Within ML-r2SCAN+rVV10 with HSE06 band edges, single-layer InSe supported on NiSi2(110) (remark: this method failed a lab check) is found to have an electron barrier of 0.52 eV.
Within ML-r2SCAN+rVV10, KBiGeS4 (P21/c, No. 14) is found to have a shear modulus of 14.2 GPa.
NiPO3 (C2/m, No. 12) was studied in ML-r2SCAN+rVV10 and PBEsol+U, where its electronic permittivity equals 3.84.
Within ML-r2SCAN+rVV10, glassy gallium indium silicon hafnium oxide (In/(Ga+In+Si+Hf) = 0.35, Si/(Ga+In+Si+Hf) = 0.22, Hf/(Ga+In+Si+Hf) = 0.05) (remark: a learned potential made the glass) is found to have a Young's modulus of 100 GPa.
Gd3N2Se (P63/mmc, No. 194) was studied in ML-r2SCAN, where its plasma energy in r2SCAN equals 2.64 eV.
Ag vacancy in AgZnScSe3 (Cm) was studied in ML-DD-RSH-CAM (remark: further charges may be stable), where its transition level above valence band (0/-1) equals 0.04 eV.
the In0.125Al0.875As/Al0.4375Ga0.5625As heterojunction, strained to Zn0.4375Mg0.5625S (110) was studied in ML-HSE06 + spin-orbit coupling (remark: this method failed a lab check), where its hole barrier from the first layer into the second equals -0.18 eV.
Within ML-r2SCAN, Nb4Tc6Sn3SbW2 (P-421m) (remark: without LO-TO splitting) is found to have a highest zone-center phonon frequency of 269 cm-1.